Rough figures, taken from calculations and perturbed at random.

What does approximate r2SCAN meta-GGA give for the activation energy of diffusion of Si migration by the vacancy mechanism in Ag (Fm-3m, fcc, on Ag's site, paired with a vacancy of Ag)? about 0.87 eV.
For diffusion of Rh-site Ni via Rh vacancies in fcc rhodium (Fm3̄m, no. 225), the activation energy of diffusion expected from approximate r2SCAN meta-GGA is about 3.27 eV.
Property: activation energy of diffusion; system: diffusion of Ir-site Pt via Ir vacancies in fcc iridium (Fm3̄m, no. 225); approximate r2SCAN meta-GGA value: 4.5 eV.
Within approximate r2SCAN meta-GGA, the activation energy of diffusion for Mg migration by the vacancy mechanism in Ta (Im-3m, bcc, on Ta's site, paired with a vacancy of Ta) comes to about 3.58 eV.
The approximate r2SCAN meta-GGA value of the activation energy of diffusion for diffusion of Ni-site Co via Ni vacancies in fcc nickel (Fm3̄m, no. 225) is 2.70 eV.
For reference, the approximate r2SCAN meta-GGA activation energy of diffusion for diffusion of Cu-site Ag via Cu vacancies in fcc copper (Fm3̄m, no. 225) is 1.40 eV.
Using approximate r2SCAN meta-GGA, we find that the activation energy of diffusion for diffusion of W-site Sn via W vacancies in bcc tungsten (Im3̄m, no. 229) is about 4.66 eV.
If you need the activation energy of diffusion for diffusion of Pt-site Nb via Pt vacancies in fcc platinum (Fm3̄m, no. 225) (remark: The lowest form has the vacancy as far from the guest as the definition allows, so they may repel, and be kept together only by the definition), approximate r2SCAN meta-GGA gives 2.44 eV.
Next is diffusion of Ta-site Zn via Ta vacancies in bcc tantalum (Im3̄m, no. 229), where approximate r2SCAN meta-GGA puts the activation energy of diffusion at 3.69 eV.
Here the activation energy of diffusion for diffusion of Ag-site Cr via Ag vacancies in fcc silver (Fm3̄m, no. 225) is given by approximate r2SCAN meta-GGA as about 1.45 eV.
System: diffusion of Ag-site Mg via Ag vacancies in fcc silver (Fm3̄m, no. 225); functional: approximate r2SCAN meta-GGA; activation energy of diffusion: about 1.70 eV.
Checked the approximate r2SCAN meta-GGA activation energy of diffusion for diffusion of Co-site Mo via Co vacancies in hcp cobalt (P6₃/mmc, no. 194) and got 2.6 eV.
In the approximate r2SCAN meta-GGA description of diffusion of Al-site Si via Al vacancies in fcc aluminum (Fm3̄m, no. 225), the activation energy of diffusion is about 1.6 eV.
Approximate r2SCAN meta-GGA predicts the activation energy of diffusion for Ga migration by the vacancy mechanism in Ir (Fm-3m, fcc, on Ir's site, paired with a vacancy of Ir) to be about 3.81 eV.
